These calculated values have been blurred a little, so none is exact

formula	space group	system	method	remark	result
fluorite CaF2	-	Ca vacancy paired with a vacant Ca site	approximate HSE06	the host may rearrange around v_Ca–v_Ca(-1); the host may rearrange around v_Ca–v_Ca(-2)	ε(-1/-2) measured down from the conduction band edge 7.26 eV
In0.5Ga0.5As, with In and Ga in alternate (001) planes (the real alloy is mostly random)	-	Be-on-Ga substitution next to the V_In defect	approximate HSE06	Be_Ga–v_In(0) can rearrange into a lower defect; the host may rearrange around Be_Ga–v_In(0); Be_Ga–v_In can rearrange into a lower defect	E_C − ε(0/-2) -0.04 eV
bulk 2H-MoS2	-	Se at a site normally held by S next to Re substituting for Mo	approximate HSE06	-	transition level below conduction band (+1/0) 0.17 eV
InGaZnO4	P2/m	vacancy on the In site beside an Al_Ga substitution, an ordered alloy	approximate HSE06	Al_Ga–v_In(-2) can rearrange into a lower defect; Al_Ga–v_In can rearrange into a lower defect	charge transition level (-2/-3) below the conduction band minimum 1.46 eV
β-Si3N4	P63/m	C on the Si site paired with a vacancy on the N site	approximate HSE06	C_Si–v_N can rearrange into a lower defect	ε(+1/0) measured down from the conduction band edge 2.95 eV
Hf0.5Zr0.5O2 in hafnia's polar orthorhombic form, with Hf and Zr in alternate (001) planes	-	nearest-neighbor pair of a V_O vacancy and substitutional Al on the Zr sublattice	approximate HSE06	-	charge transition level (+1/0) below the conduction band minimum 1.86 eV